Machine-learning estimates, not calculations

ML-estimated r2SCAN+rVV10 gives Li2Te(111)/Rb2PtCl6(111) a work per unit area to separate the interface into two free surfaces of 0.38 J/m^2.

ML-estimated r2SCAN+rVV10 gives α-W(100)/SrPd5(0001) a work per unit area to separate the interface into two free surfaces of 4.91 J/m^2.